Approximate values: calculated results with some random noise added.

Estimated metastable transition level below conduction band (0/-1) for O on N's site next to interstitial H in Si2N2O (Cmc21) (approximate HSE): about 0.17 eV.
In the approximate HSE description of Nb on Hf's site next to interstitial N in monoclinic HfO2 (P21/c) (remark: Nb_Hf–N_i can rearrange into a lower defect), the metastable transition level below conduction band (+1/0) is 3.42 eV.
In the approximate HSE description of the (B_{Si} + Mg_{Si}) complex in β-silicon nitride, the metastable transition level below conduction band (0/-1) is 5.0 eV.
The approximate HSE number for the metastable transition level below conduction band (+1/0) of the (V_{O} + V_{O}) complex in θ-aluminium oxide is about 2.8 eV.
In the case of C on O's site next to a vacancy of O in monoclinic ZrO2 (P21/c), the metastable transition level below conduction band (+1/0) from approximate HSE is 3.0 eV.
In the approximate HSE description of the (B_{Be} + B_{Be}) complex in wurtzite beryllia (No. 186) (remark: the host may rearrange around B_Be–B_Be(-4); B_Be–B_Be(-4) may not be converged), the metastable transition level below conduction band (-3/-4) is 1.92 eV.
Applied to the (B_{Si} + V_{N}) complex in sinoite (disilicon dinitride oxide) (remark: B_Si–v_N can rearrange into a lower defect), approximate HSE gives the metastable transition level below conduction band (-1/-2) as about 1.4 eV.
With approximate HSE, the metastable transition level below conduction band (+1/0) for B on Mg's site next to interstitial H in MgO (Fm-3m) is about 4.61 eV.
Turning to the (F_{O} + Si_{Sc}) complex in cubic scandium(III) oxide (No. 206), the approximate HSE metastable transition level below conduction band (-1/-2) amounts to about 0.51 eV.
Approximate HSE metastable transition level below conduction band (-1/-2) for the (F_{O} + N_{O}) complex in ferroelectric orthorhombic hafnium dioxide: about 0.9 eV.
As for a H_{i} center in hexagonal lanthanum(III) oxide, the metastable transition level below conduction band (+1/0) with approximate HSE comes out at about 0.29 eV.
Approximate HSE predicts the metastable transition level below conduction band (+2/+1) for the (Ga_{Cd} + H_{i}) complex in CdTe (cadmium telluride) to be about 0.76 eV.
System: the (Hf_{In} + V_{Ga}) complex in InGaZnO4 (IGZO) (No. 10, chemically ordered alloy) (remark: the host may rearrange around Hf_In–v_Ga(+1); Hf_In–v_Ga can rearrange into a lower defect); functional: approximate HSE; metastable transition level below conduction band (+1/0): 1.19 eV.
In approximate HSE, the metastable transition level below conduction band (-1/-2) associated with Y on Hf's site next to a vacancy of O in HfZrO4 (Pc, an ordered alloy) is 0.32 eV.
